Estimates for ideal, clean interfaces

Pnnm FeP2(010) on F-43m SiC(110) / ML-predicted r²SCAN+rVV10 / ideal work of separation 2.39 J m-2
trigonal Ta₂C(101̄0)/cubic TbZn(100) interface / ML-predicted r²SCAN+rVV10 / ideal work of separation 4.35 J m-2
Pt(111) in contact with NaF(110) (rock salt type) / ML-predicted r²SCAN+rVV10 (remark: this method failed a lab check: a work of adhesion's change between two substrates) / ideal work of separation 0.58 J m-2
orthorhombic ZrSi₂(001)/tetragonal Ti₂N(110) interface / ML-predicted r²SCAN+rVV10 / ideal work of separation 3.9 J m-2
orthorhombic Ga(001)/cubic Ag(111) interface / ML-predicted r²SCAN+rVV10 / ideal work of separation 1.6 J m-2
cubic TiRu(100)/tetragonal Ni₃P(110) interface / ML-predicted r²SCAN+rVV10 / ideal work of separation 4.52 J m-2
hexagonal LaGa₂(101̄1)/orthorhombic Cu₂SnTe₃(010) interface / ML-predicted r²SCAN+rVV10 / ideal work of separation 1.35 J m-2
cubic LaPd₃(110)/trigonal BaZnO₂(011̄2) interface / ML-predicted r²SCAN+rVV10 (remark: this method failed a lab check: work of separation) / ideal work of separation 1.75 J m-2
Fdd2 PdF4(100) on Fm-3m RbF(100) / ML-predicted r²SCAN+rVV10 / ideal work of separation 0.57 J m-2
orthorhombic PtSi(100)/tetragonal Mo₂N(001) interface / ML-predicted r²SCAN+rVV10 / ideal work of separation 3.21 J m-2
rhombohedral Sb(0001)/cubic Cs(111) interface / ML-predicted r²SCAN+rVV10 / ideal work of separation 0.55 J m-2
C2/m AlWO4(20-1) on Pmmm KAuO2(010) / ML-predicted r²SCAN+rVV10 / ideal work of separation 0.38 J m-2
orthorhombic NiSb₂(010)/orthorhombic Ru₅Si₃(010) interface / ML-predicted r²SCAN+rVV10 / ideal work of separation 3.04 J m-2
I4/mmm TiGa3(001) on P-3m1 PtSe2(0001) / ML-predicted r²SCAN+rVV10 / ideal work of separation 1.44 J m-2
orthorhombic Cu₃Al(100)/cubic PdCu₃(111) interface / ML-predicted r²SCAN+rVV10 / ideal work of separation 3.72 J m-2
Im-3m Mo(111) on Fm-3m Co2MnSi(110) / ML-predicted r²SCAN+rVV10 / ideal work of separation 4.07 J m-2
P-4m2 InGaSb2(100) [zincblende (110)] on P21/m ZrSe3(001) / ML-predicted r²SCAN+rVV10 / ideal work of separation 0.25 J m-2
tetragonal Dy₂O₂Te(103)/cubic Ge(110) interface / ML-predicted r²SCAN+rVV10 / ideal work of separation 1.02 J m-2
Ibam Ba2ZnBi2(110) on R-3m CuRhO2(10-14) / ML-predicted r²SCAN+rVV10 / ideal work of separation 1.85 J m-2
cubic CuAu₃(100)/cubic Ta(110) interface / ML-predicted r²SCAN+rVV10 / ideal work of separation 4.47 J m-2
K(110) on Ta3N5(011) (pseudobrookite structure) / ML-predicted r²SCAN+rVV10 (remark: this method failed its lab check) / ideal work of separation 1.22 J m-2
cubic ErAs(100)/tetragonal MnAl(001) interface / ML-predicted r²SCAN+rVV10 / ideal work of separation 2.53 J m-2
monoclinic TaSb₂(001)/cubic GaAs(100) interface / ML-predicted r²SCAN+rVV10 (remark: this method failed a lab check: work of separation) / ideal work of separation 2 J m-2
trigonal Ag₂F(011̄1)/rhombohedral MgTiO₃(101̄4) interface / ML-predicted r²SCAN+rVV10 (remark: this method failed a lab check: work of separation) / ideal work of separation 1.12 J m-2
hexagonal Ti₅Si₃(101̄0)/monoclinic BaBiO₃(010) interface / ML-predicted r²SCAN+rVV10 (remark: this method failed a lab check: work of separation) / ideal work of separation 4.3 J m-2
orthorhombic MoGe₂(001)/orthorhombic BaCO₃(001) interface / ML-predicted r²SCAN+rVV10 (remark: this method failed a lab check: work of separation) / ideal work of separation 0.73 J m-2
Imma BaAg2(011) on P4/mbm Nb3B2(100) / ML-predicted r²SCAN+rVV10 / ideal work of separation 2.03 J m-2
rhombohedral SrSn₂As₂(0001)/cubic TiC(100) interface / ML-predicted r²SCAN+rVV10 / ideal work of separation 0.74 J m-2
tetragonal ZrSiS(001)/cubic HfRu(110) interface / ML-predicted r²SCAN+rVV10 / ideal work of separation 2.01 J m-2
Pnma Cr3C(011) on Cmc21 Bi2SiO5(110) / ML-predicted r²SCAN+rVV10 (remark: this method failed a lab check: work of separation) / ideal work of separation 2.69 J m-2
I4/mcm Fe2B(001) on Fdd2 Sr3P4(110) / ML-predicted r²SCAN+rVV10 (remark: this method failed a lab check: work of separation) / ideal work of separation 1.43 J m-2
cubic VRh₃(100)/monoclinic HfS₃(001) interface / ML-predicted r²SCAN+rVV10 (remark: this method failed a lab check: work of separation) / ideal work of separation 2.38 J m-2